Estimates, from a fitted model

Columns: ML-estimated band-gap energy [electron-volts]; ML-estimated formation enthalpy [eV per atom]
Ta0.5Nb1.5O5 (Pbam, no. 55) 3.5, -2.88
CsDyCdS3 3.2, -1.67
Y2Te3 1.1, -1.61
KMo2O6 2.1, -2.08
PtBr2 1.9, -0.32
ZrSiTe4 0.76, -0.63
NdGdTiPbO6 3.2, -3.14
Li0.2K0.8ZnAs 1.2, -0.57
YCl2.7H0.3 6.1, -2.46
LuAl0.05Fe0.95O3 2.1, -2.86
Rb4SiSb6 0.8, -0.39
Al0.4In0.6N 2.4, -0.68
LuV0.92Ta0.08O4 3.7, -3.17
CdIn4As4S 0.59, -0.37
CaMgSCl 3.3, -2.11
NdSr2NbO6 3.9, -3.34
Li0.96Mo0.04CdP 1.2, -0.54
Nb2Fe3O12 1.5, -1.95
FeBiTeO6 (P312, no. 149) 2.4, -1.39
RbTa3Se2O12 (P-3m1, no. 164) 3.9, -2.29
Mg1.8Zn0.2SnSiP4 2.0, -0.46
KSmS4Ge 3.1, -1.47
La2V2ClO9 3.4, -2.91
Li12Co3Sn3H2Se14 1.5, -0.86